Machine-learning estimates, not calculations

## zinc-blende GaSb, vacancy left by a missing Ga atom immediately neighbouring the Cl_Sb substitutional defect
ML-estimated HSE06 results
complex binding energy with E_F at mid-gap: 2 eV

## 4H-carborundum (P6_3mc, No. 186), pair made of Lu at the C position and vanadium at the C position
surrogate DFT-HSE06 results
pair binding energy (positive means attraction) for neutral pair from neutral constituents: 1.29 eV

## monoclinic ZrO2, Sr occupying one Zr site as a nearest neighbour of the Zr interstitial
ML-estimated HSE06 results
binding energy for Sr_Zr(-2) + Zr_i(+2) → Sr_Zr–Zr_i(0): 1.25 eV

## wurtzite ZnO, nearest-neighbor pair of an extra, interstitial zinc atom and a zinc interstitial
ML-predicted HSE06 results
binding energy (positive if they attract) (between neutral defects): -0.53 eV

## bixbyite In2O3 (Ia-3), substitutional Sc on the In site next to a vacancy on the O sublattice
ML-HSE06 results
neutral-state association energy: -0.01 eV

## zinc-blende GaP, tin replacing a gallium atom paired with substitutional tellurium on the phosphorus sublattice
ML-predicted HSE06 results
binding energy (positive if they attract) (Sn_Ga(+1) + Te_P(+1) + 2 e⁻ → Sn_Ga–Te_P(0)): -0.24 eV

## antiferrodistortive SrTiO3, Mg on Ti's site next to Y on Sr's site
ML-estimated HSE06 results
binding energy (positive if they attract) (between neutral defects): 2.34 eV

## zinc-blende GaAs, Al on Ga's site next to Ga on As's site
ML-predicted HSE06 results
binding energy of the -2 complex: -0.06 eV

## C (Fd-3m), nearest-neighbour configuration of one C atom in an interstitial position and a single F interstitial
ML-HSE06 results
fixed-charge binding energy (q = 0): 2.85 eV

## bixbyite Y2O3, Ga substituting for Y paired with Li on the Y sublattice at nearest-neighbour distance
ML-estimated HSE06 results
binding energy with pair and constituents neutral: 0.98 eV

## diamond-cubic Ge (Fd-3m), Bi on the Ge sublattice as a nearest neighbour of a single Cu interstitial
ML-predicted HSE06 results
E_B (neutral): -0.04 eV

## CuAu-I ordered InGaAs2 (P-4m2), P at a site normally held by Ga directly beside Al on the Ga sublattice, an ordered alloy
ML-predicted HSE06 results
binding energy (attraction positive) for Al_Ga(0) + P_Ga(+2) → Al_Ga–P_Ga(+2): -0.01 eV

## rhombohedral LaAlO3, substitutional Na on the La site and the N_O substitutional defect side by side
ML-estimated HSE06 results
binding energy for all-neutral constituents: 1.78 eV

## quartz-type GeO2, vacancy of O next to interstitial Li
ML-HSE06 results
binding energy of the neutral pair: 0.49 eV

## crystalline InGaZnO4, with Ga and Zn ordered in rows, Li_In-W_Zn complex
ML-HSE06 results
association energy for Li_In(-2) + W_Zn(+2) → Li_In–W_Zn(0): 1.41 eV

## β-Si3N4 (P63/m), nearest-neighbor pair of a Mn_i interstitial and Hf on the Si site
surrogate HSE06 results
binding energy (attraction positive) for Hf_Si(-1) + Mn_i(-1) → Hf_Si–Mn_i(-2): 0.92 eV

## hafnon, HfSiO4, nearest-neighbour configuration of one As atom in place of a host Hf atom and one Si atom in place of a host Hf atom
ML-predicted HSE06 results
complex binding energy for total charge -2: 0.42 eV

## beta-Ga₂O₃ (C2/m), complex formed by a vanadium interstitial and an Al substitutional on Ga
surrogate HSE06 results
binding energy (positive if they attract) (Al_Ga(0) + vanadium_i(+1) → Al_Ga–vanadium_i(+1)): 0 eV

## alpha-Al2O3, substitutional chlorine on the oxygen sublattice next to a strontium atom occupying an aluminum site
estimated HSE06 results
fixed-charge binding energy (q = +3): 0.3 eV

## A-La2O3, Te-on-O substitution next to the Zr-on-La substitution
ML-HSE06 results
E_B (neutral): 0.91 eV

## Hf0.5Zr0.5O2 in hafnia's polar orthorhombic form, with Hf and Zr in alternate (001) planes, Be_Zr-Na_Hf pair
estimated HSE06 results
binding energy associated with Be_Zr(-2) + Na_Hf(-3) → Be_Zr–Na_Hf(-5): -0.5 eV

## B1 MgO, Hf_Mg-F_i complex
surrogate HSE06 results
binding energy for all-neutral constituents: 5.47 eV

## wurtzite GaN (P63mc), As on Ga's site next to B on Ga's site
surrogate HSE06 results
binding energy (positive if they attract) (Fermi level at the valence band's top): 0.16 eV

## 2H-WSe2 (P63/mmc), substitutional chlorine on the selenium site paired with vanadium at an interstitial site
ML-predicted HSE results
binding energy (positive if they attract) (between neutral defects): 0.68 eV

## wurtzite BeO, complex of Mg substituting for Be and a Sr atom occupying a Be site
surrogate HSE06 results
reaction energy gain for Mg_Be(0) + Sr_Be(0) → Mg_Be–Sr_Be(0): 0.11 eV

## rutile SnO2, substitutional As on the O sublattice paired with Nb at a Sn site
ML-predicted HSE06 results
energy gain upon As_O(+1) + Nb_Sn(+1) → As_O–Nb_Sn(+2): 0.12 eV

## monoclinic HfO2, Be at a Hf site next to an extra, interstitial O atom
surrogate HSE06 results
energy gain upon Be_Hf(-1) + O_i(0) → Be_Hf–O_i(-1): 1.49 eV

## silicon, nearest-neighbor pair of interstitial silicon and an extra, interstitial carbon atom
estimated HSE06 results
Fermi-level-dependent binding energy at the conduction band's bottom: 3.09 eV

## h-BN (P63/mmc), F_N substitutional defect directly beside the H interstitial
estimated HSE06 results
binding energy (Fermi level at the valence band's top): -1.41 eV

## molybdenite (MoS2) (P63/mmc), complex of a Mg_Mo substitution and a H_i interstitial
ML-predicted HSE06 results
binding energy (positive if they attract) (Fermi level at mid-gap): 1.43 eV

## zinc-blende AlAs, 1NN complex of one Sn atom in place of a host Al atom with the Ca-on-Al substitution
ML-estimated HSE06 results
binding energy of the +1 complex: 0.13 eV

## quartz (SiO2) (P3221), one Al atom in place of a host Si atom paired with the Li-on-Si substitution at nearest-neighbour distance
ML-predicted HSE06 results
energy lowering upon pairing, Al_Si(0) + Li_Si(+1) → Al_Si–Li_Si(+1): 1.81 eV